formula & method & remark & conduction band discontinuity ΔEc (positive if higher in SrGeO3) [eV] \\
\hline
KNb0.25Ta0.75O3–SrGeO3 heterointerface, coherently strained to (001)-oriented SrTiO3 & an ML model of a dielectric-dependent hybrid + spin-orbit coupling & this method failed a lab check & -1.10 \\